Estimated by a model fitted to DFT

| Compound | Functional | Remark | Work of separation per unit area [J/m2] |
|---|---|---|---|
| TiSi₂(001) [Cmcm] deposited on trigonal SrGeTeO₆(11-20) | surrogate r2SCAN+rVV10 | this method failed a lab check: work of separation | 2.27 |
| monoclinic CuAl(001) deposited on hexagonal Re(10-11) | surrogate r2SCAN+rVV10 | - | 4.16 |
| tetragonal Pd₄Se(001) deposited on cubic GaP(110) | surrogate r2SCAN+rVV10 | this method failed a lab check: work of separation | 2.56 |
| cubic TiRe(111) deposited on cubic PtIn₂(111) | surrogate r2SCAN+rVV10 | - | 4 |